## MoInO₃ (P1̄)
ML-r²SCAN results
largest atomic magnetic moment: 1.21 Bohr magnetons

## GaNiEr (Pnma)
ML-r²SCAN results
remark: 4f moments left out
largest atomic magnetic moment: 0.116 Bohr magnetons